ML-r²SCAN+rVV10 with HSE06 band edges predicts that the TmTl (110)/AlInP2 (112) [zincblende (110)] contact (remark: this method failed a lab check; 4f levels left out) has a p-type barrier height of 1.38 eV. ML-r²SCAN+rVV10 with HSE06 band edges predicts that the ErMg (100)/GaF3 (0001) contact (remark: this method failed a lab check; 4f levels left out) has a p-type barrier height of 6.78 eV. ML-r²SCAN+rVV10 with HSE06 band edges predicts that the Ba3SnO (100)/MgAl2Se4 (0001) contact (remark: this method failed a lab check) has a p-type barrier height of 1.97 eV. ML-r²SCAN+rVV10 with HSE06 band edges gives Fm-3m Co2FeAl(110) on R-3m NaInSe2(01-12) (remark: this method failed a lab check) a p-type barrier height of 1.82 eV. ML-r²SCAN+rVV10 with HSE06 band edges predicts that Pm-3m CoAl(100) on P-4m2 AlInAs2(100) [zincblende (110)] (remark: this method failed a lab check) has a p-type barrier height of 0.71 eV. ML-r²SCAN+rVV10 with HSE06 band edges predicts that the PtCoO2 (01-12)/Si (111) contact (remark: this method failed a lab check) has a p-type barrier height of 0.55 eV. ML-r²SCAN+rVV10 with HSE06 band edges gives the Co2Si (100)/TiO2 (101) (P42/mnm) contact (remark: this method failed a lab check) a p-type barrier height of 2.72 eV. ML-r²SCAN+rVV10 with HSE06 band edges predicts that the CuAu (001)/SrWO4 (001) contact (remark: this method failed a lab check) has a p-type barrier height of 4.94 eV. ML-r²SCAN+rVV10 with HSE06 band edges predicts that the CuAl (11-2)/BiCuS2 (001) contact (remark: this method failed a lab check) has a p-type barrier height of 1.17 eV. ML-r²SCAN+rVV10 with HSE06 band edges gives the HfN (100)/NaTmS2 (10-14) contact (remark: this method failed a lab check; 4f levels left out) a p-type barrier height of 2.94 eV. ML-r²SCAN+rVV10 with HSE06 band edges predicts that the Mo5Si3 (101)/Ge (100) contact (remark: this method failed a lab check) has a p-type barrier height of 0.07 eV. ML-r²SCAN+rVV10 with HSE06 band edges predicts that the Ag (110)/BaI2 (100) contact (remark: this method failed a lab check) has a p-type barrier height of 2.67 eV. ML-r²SCAN+rVV10 with HSE06 band edges gives the Sb2Te (0001)/AlPO4 (0001) contact (remark: this method failed a lab check) a p-type barrier height of 4.10 eV. ML-r²SCAN+rVV10 with HSE06 band edges predicts that the TaB (111)/GaP (110) contact (remark: this method failed a lab check) has a p-type barrier height of 1.13 eV. ML-r²SCAN+rVV10 with HSE06 band edges gives the HfN (100)/AgAlSe2 (101) contact (remark: this method failed a lab check) a p-type barrier height of 1.73 eV. ML-r²SCAN+rVV10 with HSE06 band edges gives the ZrTe (10-10)/Sb2S3 (101) contact, coincidence cell 2 (remark: this method failed a lab check) a p-type barrier height of 1.26 eV. ML-r²SCAN+rVV10 with HSE06 band edges predicts that the Hf2S (0001)/RbH (100) contact (remark: this method failed a lab check) has a p-type barrier height of 3.36 eV. ML-r²SCAN+rVV10 with HSE06 band edges predicts that the Ru2B3 (10-12)/CaMgC2O6 (10-14) contact (remark: this method failed a lab check) has a p-type barrier height of 4.30 eV. ML-r²SCAN+rVV10 with HSE06 band edges gives Pm-3m TbHg(100) on I41/a CaMoO4(001) (remark: this method failed a lab check; 4f levels left out) a p-type barrier height of 4.47 eV. ML-r²SCAN+rVV10 with HSE06 band edges gives the LaMg2 (100)/YOF (0001) contact (remark: this method failed a lab check) a p-type barrier height of 5.27 eV. ML-r²SCAN+rVV10 with HSE06 band edges predicts that the V (111)/BaAl2O4 (0001) contact (remark: this method failed a lab check) has a p-type barrier height of 4.70 eV. ML-r²SCAN+rVV10 with HSE06 band edges predicts that the YB12 (110)/BaNiO3 (10-10) contact (remark: this method failed a lab check) has a p-type barrier height of 2.66 eV. ML-r²SCAN+rVV10 with HSE06 band edges gives the Tc (10-11)/InAs (111)A contact (remark: this method failed a lab check) a p-type barrier height of 0.45 eV. ML-r²SCAN+rVV10 with HSE06 band edges gives the Ni3Si (110)/CoAl2O4 (111) contact (remark: this method failed a lab check) a p-type barrier height of 2.21 eV.